Properties predicted by machine learning for materials that may not exist

When the O_N defect in N₆WZr₃ [Ia3̄, cubic] is calculated with ML-r2SCAN with HSE06 band edges (remark: further charges may be stable), the (+/0) thermodynamic transition level above the valence band edge is 1.83 eV.